Predictions of a model fitted to DFT for possibly hypothetical materials (not first-principles results)

According to ML-r2SCAN+rVV10 with HSE06 band edges, Pnma Na2S5(011) on Cmcm InVO4(112) has a VBO (Na2S5 relative to InVO4) of 2.47 eV.
According to ML-r2SCAN+rVV10 with HSE06 band edges, the A-type Nd2O3(0001)/trigonal Te(10-10) heterojunction (remark: 4f levels left out) has a VBO (Nd2O3 relative to Te) of -2.04 eV.
At the ML-r2SCAN+rVV10 with HSE06 band edges level, P-3m1 TiS2(0001) on Pca21 CoAsS(010) shows a VBO (TiS2 relative to CoAsS) of 0.52 eV.
According to ML-r2SCAN+rVV10 with HSE06 band edges, the cubic HfO2(110)/rhombohedral KErS2(10-14) heterojunction (remark: 4f levels left out) has a VBO (HfO2 relative to KErS2) of -1.74 eV.
According to ML-r2SCAN+rVV10 with HSE06 band edges, Fm-3m BaSe(100) on Fd-3m Si(111), fit 2 has a VBO (BaSe relative to Si) of -1.77 eV.
At the ML-r2SCAN+rVV10 with HSE06 band edges level, the orthorhombic Ag2GeS3(110)/cubic YN(100) heterojunction shows a VBO (Ag2GeS3 relative to YN) of -0.24 eV.
According to ML-r2SCAN+rVV10 with HSE06 band edges, the cubic ZnS(110)/α-BiNbO4(010) heterojunction has a VBO (ZnS relative to BiNbO4) of 0.90 eV.
At the ML-r2SCAN+rVV10 with HSE06 band edges level, the orthorhombic Si2N2O(010)/cubic MgS(100) heterojunction shows a VBO (Si2N2O relative to MgS) of -0.60 eV.
According to ML-r2SCAN+rVV10 with HSE06 band edges, the trigonal SrZn2As2(10-11)/orthorhombic K2Se3(100) heterojunction, lattice match 2 has a VBO (SrZn2As2 relative to K2Se3) of 1.40 eV.
At the ML-r2SCAN+rVV10 with HSE06 band edges level, the cubic FeSi(110)/chalcopyrite AgAlTe2(110) heterojunction shows a VBO (FeSi relative to AgAlTe2) of 0.33 eV.
According to ML-r2SCAN+rVV10 with HSE06 band edges, the tetragonal Ba3In2O6(001)/orthorhombic Y3TaO7(100) heterojunction, lattice match 3 has a VBO (Ba3In2O6 relative to Y3TaO7) of 0.33 eV.
At the ML-r2SCAN+rVV10 with HSE06 band edges level, Fm-3m BaSe(100) on Fd-3m ZnAl2S4(100) shows a VBO (BaSe relative to ZnAl2S4) of 1.52 eV.
At the ML-r2SCAN+rVV10 with HSE06 band edges level, the cubic CaS(100)/Cu3Se4(110) (Fd-3m) heterojunction shows a VBO (CaS relative to Cu3Se4) of -0.45 eV.
At the ML-r2SCAN+rVV10 with HSE06 band edges level, Pnma Na2S5(110) on R-3m B(10-11) shows a VBO (Na2S5 relative to B) of -0.94 eV.
According to ML-r2SCAN+rVV10 with HSE06 band edges, the cubic RbH(100)/cubic BaSe(100) heterojunction has a VBO (RbH relative to BaSe) of -0.56 eV.
According to ML-r2SCAN+rVV10 with HSE06 band edges, the hexagonal WSe2(0001)/orthorhombic La4O4Se3(010) heterojunction, lattice match 2 has a VBO (WSe2 relative to La4O4Se3) of -0.36 eV.